AuRh<sub>2</sub>Ba<sub>4</sub> [C2/m, monoclinic] / ML-DFT-r2SCAN / intraband plasma frequency 2.10 eV
Os2PdAl10 [I4/mmm] / ML-DFT-r2SCAN / intraband plasma frequency 2.23 eV
AuCuPd<sub>2</sub> [R3m, rhombohedral] / ML-DFT-r2SCAN / intraband plasma frequency 6.04 eV
Ir<sub>3</sub>Sn<sub>2</sub>CuMn<sub>6</sub> [P-4m2, tetragonal] / ML-DFT-r2SCAN / intraband plasma frequency 2.93 eV
Rh<sub>5</sub>Cr<sub>2</sub>Zr<sub>8</sub>Hf [Pm, monoclinic] / ML-DFT-r2SCAN / intraband plasma frequency 2.32 eV
Re<sub>4</sub>MoW<sub>3</sub> [Im-3m, cubic] / ML-DFT-r2SCAN / intraband plasma frequency 7.17 eV
La2In9Si9Pt4 [Cc] / ML-DFT-r2SCAN / intraband plasma frequency 2.21 eV
Ta3MnNb3Sb2 [P-62m] / ML-DFT-r2SCAN / intraband plasma frequency 2.51 eV
ThGa2Al [P-3m1] / ML-DFT-r2SCAN / intraband plasma frequency 4.31 eV
Ga<sub>2</sub>Ge<sub>3</sub>Sb<sub>2</sub>C<sub>4</sub> [P-31m, trigonal] / ML-DFT-r2SCAN / intraband plasma frequency 3.05 eV
SnPdFe<sub>2</sub> [I4/mmm, tetragonal] / ML-DFT-r2SCAN / intraband plasma frequency 6.13 eV
Zn<sub>2</sub>AlCa<sub>3</sub>Sb<sub>3</sub> [Pnma, orthorhombic] / ML-DFT-r2SCAN / intraband plasma frequency 1.01 eV